Neural-network predictions for real and hypothetical materials

We ran ML-r²SCAN+rVV10 on Cs$_{2}$KLi$_{6}$Ac$_{3}$Bi$_{4}$Sb$_{2}$ (P$\bar{3}$m1) and found that its isotropic average of the lattice thermal conductivity tensor at 300 K without isotopic disorder (phonon Boltzmann equation, r2SCAN meta-GGA) is 1.7 W/(m·K).

We ran ML-DFT-r2SCAN on HoYO$_{2}$(O$_{2}$) (Cm) (calculated at 300 K) and found that its lattice contribution to thermal conductivity in the isotopically pure limit is 15 W/(m·K).

We ran ML-DFT-r2SCAN on MgAl$_{2}$SnAs$_{4}$ (I$\bar{4}$2m) (temperature: 300) and found that its isotropic average of the lattice thermal conductivity tensor at 300 K without isotopic disorder (phonon Boltzmann equation, r2SCAN meta-GGA) is 23 W/(m·K).

We ran ML-r²SCAN+rVV10 on La$_{2}$GeF$_{2}$ (P$\bar{3}$m1) (calculated at 300 K) and found that its lattice contribution to thermal conductivity in the isotopically pure limit is 4 W/(m·K).